NbRb3S4 in Pnma was studied in ML-HSE06, where its estimated lowest direct bandgap equals 3.5 eV.
Within ML-r²SCAN+U, KMn2H2Si3BO11 in P-1 is found to have a stiffness coefficient c44 of 33 GPa.
Bi4Ga4CdTe in R3m was studied in ML-r²SCAN+rVV10, where its Im ε_inter at ħω = 3 eV equals 14.
Within ML-r2SCAN, the (103) Lu2Ba3O6 surface in I4/mmm is found to have an estimated forbidden gap width at the crystal surface of 2.1 eV.